To the reader: each result here is what a machine-learned model estimates the named functional would give, not a calculation or measurement. Some random noise has been added.

System: an extra Cr atom between lattice sites held at the dopant-decorated vacancy BiV in silicon; functional: surrogate HSE06; trap binding energy (last interstitial only, all species neutral, positive if trapped): about 2.10 eV.
Surrogate HSE06 predicts the pairwise binding energy for a single Bi atom replacing Ge in the first coordination shell of Mn at an interstitial site in Ge (Fd-3m) (remark: all defects neutral) to be 0.3 eV.
When Ti on the Ge sublattice directly beside an interstitial Au atom in germanium is treated with surrogate HSE06, the pairing energy (isolated neutral defects minus neutral pair, positive if bound) is 2.2 eV.
Note that the surrogate HSE06 defect binding energy (pair and separate parts all uncharged, positive means bound) for Ru occupying one Si site adjacent to an extra Zn atom between lattice sites in SiGe, ordered as zinc blende (the real alloy is random) is 2.1 eV.
In the surrogate HSE06 description of a pair of adjacent defects in germanium comprising the H interstitial and a substitutional Ni atom, the binding energy (separated minus paired, all defects neutral) is 1.46 eV.
In surrogate HSE06, the complex binding energy (sum of the two neutral formation energies minus that of the neutral pair) associated with a pair of adjacent defects in germanium comprising the Y-on-Ge substitution and one Co atom in an interstitial position is 1.4 eV.
At the surrogate HSE06 level, the complex binding energy (sum of the two neutral formation energies minus that of the neutral pair) for a defect pair in germanium with Ba on a host lattice site next to Si substituting for Ge is 0.6 eV.
Evaluating the binding energy (energy released when two neutral defects form a neutral pair) for the nearest-neighbour configuration of a single Be atom replacing Si and Ru at an interstitial site in silicon with surrogate HSE06 gives 2.3 eV.
Result for a pair of adjacent defects in SiGe (F-43m) comprising Ba occupying one Si site and In on the Si sublattice, surrogate HSE06 level, defect-pair binding energy (all species neutral, positive for attraction): 0.14 eV.
Estimated defect binding energy (pair and separate parts all uncharged, positive means bound) for a defect pair in Si with Pd substituting for Si next to the Li-on-Si substitution (surrogate HSE06): about 1.8 eV.
We consider Si with the Mn_i defect sitting right next to C substituting for Si, for which the surrogate HSE06 complex binding energy (sum of the two neutral formation energies minus that of the neutral pair) is about 0.70 eV.
According to surrogate HSE06, the full dissociation energy (cost of separating the cluster into a vacancy and individual dopants, all neutral) for a vacancy whose nearest neighbours include one N and two In in Ge equals 3.8 eV.
Going by surrogate HSE06, the total cluster binding energy for a vacancy with one S and three Be on neighbouring lattice sites in silicon (remark: all defects neutral) should be about 7.3 eV.
Q: What is the surrogate HSE06 association energy (energy released on pairing, with all species neutral) for interstitial Al and the Fe_i defect in adjacent positions in the SiGe (F-43m) lattice? A: 1.60 eV.
